Surrogate-model predictions

According to surrogate r2SCAN+rVV10, Ag(100) [Fm-3m] on NdSb(100) [Fm-3m] has an interfacial work of separation of 1.3 J m⁻². According to surrogate r2SCAN+rVV10, Cu3TaSe4(100) [P-43m] on Rb2Se3(010) [Cmc21] has an interfacial work of separation of 0.75 J m⁻².